Output of a DFT surrogate for known or invented materials (not calculations)

- Pt3Te4 on AlGaAs2(001): ML-r2SCAN energy per unit interface area 0.57 J/m2
- NbZnGaNi2Pt2Rh in Pmmm, #47: ML-r2SCAN free-carrier plasma frequency 3.20 eV
- RuGa/BP(110): ML-r2SCAN energy per unit interface area 1.39 J/m2
- a-In21.9Si7.3Ga4W3.3O63.4: ML-r²SCAN+rVV10 (remark: a learned potential made the glass) energy of formation from the elements -2.12 eV per atom
- GaSb0.875As0.125/Al0.4375Ga0.5625As0.25Sb0.75 interface, (001) orientation, at the in-plane lattice constant of InAs: ML-HSE06+SOC (remark: this method failed a lab check) conduction-band offset (Al0.4375Ga0.5625As0.25Sb0.75 minus GaAs0.125Sb0.875) 0.31 eV
- RbK2AsO4 in I-42m, #121, (100) surface: ML-r2SCAN ionization potential 5.33 eV
- Sr3Ge2O7 in I4/mmm, #139, diffusion of interstitial Sr, ion charge: 2, path: the easiest: ML-HSE06 on a learned potential's paths diffusion energy barrier 1.24 eV
- ScSn2Sb in I-42d, #122, (112) surface: ML-r²SCAN+rVV10 surface energy 0.66 J/m2
- cubic AgCl(100)/tetragonal CuGaS2(110) heterojunction: ML-r²SCAN+rVV10 with HSE06 band edges valence-band offset (AgCl minus CuGaS2) -0.94 eV
- Sr3Mg2Cu2P4 in C2/c, #15, temperature: 300: ML-r²SCAN+rVV10 isotropic average of the lattice thermal conductivity tensor at room temperature without isotopic disorder (phonon Boltzmann equation, r2SCAN meta-GGA) 3.3 W/m·K
- hexagonal C(0001) on top of orthorhombic ZnSiN2(010): ML-r²SCAN+rVV10 with HSE06 band edges (remark: this method failed a lab check) Schottky barrier to the conduction band 2.30 eV
- SrYAgSn in F-43m, #216, neutral Sn vacancy, Sn-rich growth conditions: ML-r2SCAN formation energy E_f 2.54 eV